Estimates for ideal, clean interfaces

Crystal  Theory  Remark  Work of separation [J/m²]
cubic cesium(110) on top of rhombohedral molybdenum diboride (01-12)  surrogate r2SCAN+rVV10  -  1.1
cubic scandium oxide (110) on top of cubic Bi12GeO20(110)  surrogate r2SCAN+rVV10  -  1.35
hexagonal cobalt(0001) on top of cubic lithium telluride (110)  surrogate r2SCAN+rVV10  this method failed a lab check: work of separation  1.09
cubic triiron silicide (110) on top of cubic gold(110)  surrogate r2SCAN+rVV10  -  3.1
R-3m Ti5Al2C3(0001) on F-43m CuI(111)A  surrogate r2SCAN+rVV10  this method failed a lab check: work of separation  1.58
cubic TiRe(100) on top of rhombohedral molybdenum disulfide (0001)  surrogate r2SCAN+rVV10  this method failed a lab check: work of separation  2
tetragonal zirconium monosulfide (001) on top of cubic strontium sulfide (100)  surrogate r2SCAN+rVV10  this method failed a lab check: work of separation  0.39
P63/mmc Na3P(10-10) on Cmcm Ca3VN3(010)  surrogate r2SCAN+rVV10  -  0.83
tetragonal niobium arsenide (103) on top of cubic YPt2(110)  surrogate r2SCAN+rVV10  -  2.59
indium monoselenide (0001) (P-6m2) on top of cubic lithium antimonide (111)  surrogate r2SCAN+rVV10  -  0.45
hexagonal cadmium(0001) on top of hexagonal indium nitride (10-10)  surrogate r2SCAN+rVV10  this method failed a lab check: work of separation  1.27
cubic TbHg(100) on top of cubic indium phosphide (100)  surrogate r2SCAN+rVV10  this method failed a lab check: work of separation  3
hexagonal ZrNi3(0001) on top of orthorhombic Pd3S(110)  surrogate r2SCAN+rVV10  -  3.4
tetragonal Ba2Nb5O9(001) on top of tetragonal Ti5Si4(001)  surrogate r2SCAN+rVV10  -  2.07
cubic iron(100) on top of cubic zinc aluminate (111)  surrogate r2SCAN+rVV10  this method failed a lab check: work of separation  2.09
Pnma ZrPtGe(100) on Im-3m Mo(100)  surrogate r2SCAN+rVV10  -  4.02